Compound, Space group, Theory, G [GPa]
C₈H₂₀N₁₀Ni, "P1̄, #2", ML-r2SCAN+rVV10, 6.6